# Predictions of a model fitted to DFT

ML-r2SCAN run on orthorhombic Sr9Cu3Sn4Ge2 [Pnma] finished: cohesive energy = 3.27 eV/atom
ML-r2SCAN run on Mg4Si [R-3m] finished: cohesive energy = 2.28 eV/atom
ML-r2SCAN run on monoclinic Ba3Si2As4 [C2/c] finished: cohesive energy = 4.00 eV/atom
ML-r2SCAN run on OsSn15Bi8Si7As [P1] finished: cohesive energy = 3.30 eV/atom
ML-r2SCAN run on orthorhombic Ba3Zr2MnBi3O15 [Ima2] finished: cohesive energy = 5.40 eV/atom
ML-r2SCAN run on orthorhombic BaLa2Sn5AuSe5 [Pmmn] finished: cohesive energy = 4.22 eV/atom
ML-r2SCAN run on orthorhombic NaAgMoO4 [Pnma] finished: cohesive energy = 4.76 eV/atom
ML-r2SCAN run on orthorhombic Sc2IrGa3 [Fmmm] finished: cohesive energy = 4.73 eV/atom
ML-r²SCAN+rVV10 run on monoclinic Bi7ScS12 [Pm] finished: cohesive energy = 3.56 eV/atom
ML-r2SCAN run on triclinic Fr8Zn11GeSe16 [P1] finished: cohesive energy = 2.88 eV/atom
ML-r2SCAN run on monoclinic Ga3MoRu [C2/m] finished: cohesive energy = 4.28 eV/atom
ML-r²SCAN+rVV10 run on monoclinic C8H6CrO3 [P2_1/c] finished: cohesive energy = 5.23 eV/atom